Machine-learning estimates, not calculations

P63/mmc Pt2Si3(10-10) on Pmmn CuTe(001); ML-r2SCAN+rVV10; ideal work of separation 0.5 J m⁻²
hexagonal MnSb(10-11)/cubic Li(110); ML-r2SCAN+rVV10; ideal work of separation 2 J m⁻²
hexagonal Zr(10-10)/orthorhombic BaCeO3(010); ML-r2SCAN+rVV10 (remark: this method failed a lab check: work of separation); ideal work of separation 2.2 J m⁻²
Fm-3m YH2(111) on P-3m1 MgI2(0001); ML-r2SCAN+rVV10 (remark: this method failed a lab check: work of separation); ideal work of separation 0.2 J m⁻²
trigonal Zr5Te6(11-20)/orthorhombic ScSi(010); ML-r2SCAN+rVV10; ideal work of separation 1.7 J m⁻²
cubic TiW(110) [bcc (110)]/cubic PtIn2(110); ML-r2SCAN+rVV10; ideal work of separation 3.6 J m⁻²
tetragonal FePt(100)/orthorhombic Zn2PN3(100); ML-r2SCAN+rVV10 (remark: this method failed a lab check: work of separation); ideal work of separation 1.6 J m⁻²
Fd-3m HfMo2(110) on Pnma GeS(001); ML-r2SCAN+rVV10 (remark: this method failed a lab check: work of separation); ideal work of separation 3.5 J m⁻²
P6/mmm BaAg5(10-10) on Cmcm InI(010); ML-r2SCAN+rVV10 (remark: this method failed a lab check: work of separation); ideal work of separation 0.8 J m⁻²
rhombohedral PdCoO2(01-12)/tetragonal Cu2CdSiTe4(110); ML-r2SCAN+rVV10 (remark: this method failed a lab check: work of separation); ideal work of separation 0.9 J m⁻²
cubic CaS(100)/orthorhombic BaZnOS(010); ML-r2SCAN+rVV10; ideal work of separation 0.5 J m⁻²
cubic NiSi2(111)/hexagonal Hf3Al3C5(0001); ML-r2SCAN+rVV10; ideal work of separation 2.7 J m⁻²
cubic YIr2(100)/tetragonal TaRu(111); ML-r2SCAN+rVV10; ideal work of separation 4.9 J m⁻²
monoclinic ZrTe3(001)/rhombohedral GaF3(10-14); ML-r2SCAN+rVV10 (remark: this method failed a lab check: work of separation); ideal work of separation 0.4 J m⁻²
cubic MgSe2(100)/tetragonal ZnSnSb2(100); ML-r2SCAN+rVV10; ideal work of separation 0.5 J m⁻²
cubic Pd(100)/cubic Li3Sb(110); ML-r2SCAN+rVV10 (remark: this method failed a lab check: work of separation); ideal work of separation 2.6 J m⁻²